ML estimates for real and hypothetical materials (not first-principles results)

Calculations on the MgS₀.₄₃₇₅Se₀.₅Te₀.₀₆₂₅/Zn₀.₈₁₂₅Cd₀.₁₈₇₅Se interface grown on Zn₀.₀₆₂₅Cd₀.₉₃₇₅S(110) with ML-HSE06 with spin–orbit coupling yield an estimated band gap of MgS₀.₄₃₇₅Se₀.₅Te₀.₀₆₂₅ of 3.44 eV. Calculations on the ZnSe/Al₀.₂₅Ga₀.₇₅As₀.₆₂₅Sb₀.₃₇₅ interface grown on Cd₀.₃₇₅Mg₀.₆₂₅Se(001) with ML-HSE06 with spin–orbit coupling yield an estimated band gap of ZnSe of 1.64 eV. With ML-HSE06 with spin–orbit coupling, we obtain for Al0.5625Ga0.4375As0.75P0.25/GaP on GaAs(110) an estimated band gap of Al₀.₅₆₂₅Ga₀.₄₃₇₅As₀.₇₅P₀.₂₅ of 1.97 eV. Calculations on the In₀.₉₃₇₅Ga₀.₀₆₂₅As/In₀.₇₅Ga₀.₂₅As interface grown on InAs(110) with ML-HSE06 with spin–orbit coupling yield an estimated band gap of In₀.₉₃₇₅Ga₀.₀₆₂₅As of 0.261 eV. Calculations on the Hg₀.₅Cd₀.₅S/In₀.₄₃₇₅Ga₀.₅₆₂₅As interface grown on InP(110) with ML-HSE06 with spin–orbit coupling yield an estimated band gap of Hg₀.₅Cd₀.₅S of 1.17 eV. With ML-HSE06 with spin–orbit coupling, we obtain for Al0.75Ga0.25As/Hg0.25Zn0.75S0.625Se0.375 on GaAs(001) an estimated band gap of Al₀.₇₅Ga₀.₂₅As of 1.98 eV. Calculations on the ZnSe/AlAs₀.₄₃₇₅P₀.₅₆₂₅ interface grown on GaP₀.₇₅Sb₀.₂₅(110) with ML-HSE06 with spin–orbit coupling yield an estimated band gap of ZnSe of 2.36 eV. Calculations on In0.625Al0.1875Ga0.1875P/Al0.5625Ga0.4375As0.9375P0.0625 on GaAs0.6875P0.3125(001) with ML-HSE06 with spin–orbit coupling yield an estimated band gap of In₀.₆₂₅Al₀.₁₈₇₅Ga₀.₁₈₇₅P of 2.03 eV. With ML-HSE06 with spin–orbit coupling, we obtain for the In₀.₁₂₅Al₀.₈₇₅As₀.₅P₀.₅/In₀.₅Al₀.₃₁₂₅Ga₀.₁₈₇₅P interface grown on InP(110) an estimated band gap of In₀.₁₂₅Al₀.₈₇₅As₀.₅P₀.₅ of 1.62 eV. Calculations on In0.125Al0.3125Ga0.5625As/ZnS0.25Te0.75 on GaAs(001) with ML-HSE06 with spin–orbit coupling yield an estimated band gap of In₀.₁₂₅Al₀.₃₁₂₅Ga₀.₅₆₂₅As of 1.58 eV. Calculations on the GaSb/In₀.₀₆₂₅Ga₀.₉₃₇₅As interface grown on Ge(110) with ML-HSE06 with spin–orbit coupling yield an estimated band gap of GaSb of 0.331 eV. Calculations on In0.375Ga0.625As0.375Sb0.625/In0.8125Ga0.1875As on AlSb(110) with ML-HSE06 with spin–orbit coupling yield an estimated band gap of In₀.₃₇₅Ga₀.₆₂₅As₀.₃₇₅Sb₀.₆₂₅ of 0.180 eV. With ML-HSE06 with spin–orbit coupling, we obtain for In0.1875Al0.1875Ga0.625N/Al0.5625Ga0.4375N on Cd0.1875Zn0.8125O(0001) an estimated band gap of In₀.₁₈₇₅Al₀.₁₈₇₅Ga₀.₆₂₅N of 2.74 eV. Calculations on In0.4375Al0.5625As/Al0.5625Ga0.4375P on InP(001) with ML-HSE06 with spin–orbit coupling yield an estimated band gap of In₀.₄₃₇₅Al₀.₅₆₂₅As of 1.56 eV. Calculations on the Al₀.₁₂₅Ga₀.₈₇₅As₀.₃₇₅Sb₀.₆₂₅/In₀.₂₅Ga₀.₇₅As interface grown on In₀.₆₂₅Ga₀.₃₇₅P(001) with ML-HSE06 with spin–orbit coupling yield an estimated band gap of Al₀.₁₂₅Ga₀.₈₇₅As₀.₃₇₅Sb₀.₆₂₅ of 0.85 eV. Calculations on the In₀.₆₈₇₅Ga₀.₃₁₂₅As₀.₁₈₇₅P₀.₈₁₂₅/Al₀.₁₂₅Ga₀.₈₇₅Sb interface grown on InP(001) with ML-HSE06 with spin–orbit coupling yield an estimated band gap of In₀.₆₈₇₅Ga₀.₃₁₂₅As₀.₁₈₇₅P₀.₈₁₂₅ of 1.18 eV.